Surrogate-model predictions

At the surrogate HSE06 level, Bi on C's site next to interstitial Cu in C (space group Fd-3m) shows a binding energy (positive if they attract) (Bi_C(+1) + Cu_i(0) → Bi_C–Cu_i(+1)) of 0.56 eV.
According to surrogate HSE06, the first-neighbour pair formed by the Pt_Si substitutional defect and the B-on-Si substitution in zinc-blende SiGe (space group F-43m) (an ordered alloy) has a defect-pair binding energy for B_Si(-1) + Pt_Si(+1) → B_Si–Pt_Si(0) of 0.31 eV.
According to ML-HSE06, a single Li interstitial directly beside the As-on-O substitution in theta-Al2O3 has a complex binding energy, As_O(-1) + Li_i(+1) → As_O–Li_i(0) of 0.98 eV.
At the ML-estimated HSE06 level, the Ni_Ga-S_As complex in zinc-blende GaAs (space group F-43m) shows a charge-neutral pair binding energy of 1.71 eV.
According to surrogate HSE06, a nearest-neighbor pair of interstitial Ni and substitutional Si on the In sublattice in bixbyite In2O3 (space group Ia-3) has a binding energy (positive if they attract) (Si_In(+1) + Ni_i(+2) → Si_In–Ni_i(+3)) of -0.03 eV.
According to ML-estimated HSE06, W occupying one Zr site immediately neighbouring a single Ta atom replacing Zr in monoclinic ZrO2 (space group P21/c) has a binding energy (positive if they attract) (Fermi level at mid-gap) of -0.18 eV.
According to ML-estimated HSE06, B on Hf's site next to interstitial Cu in monoclinic HfO2 has a neutral complex dissociation energy of 5.68 eV.
At the estimated HSE06 level, tin on the carbon site next to interstitial carbon in 4H-SiC (space group P63mc) shows a binding energy (positive if they attract) (Sn_C(0) + C_i(+2) → Sn_C–C_i(+2)) of 1.42 eV.